# A fitted model's guesses (not calculations)

C4H10SrCl4F6N2 (space group C2/c) | ML-r²SCAN+rVV10 | lattice vibrational free energy at 50 K: 174.2 meV per atom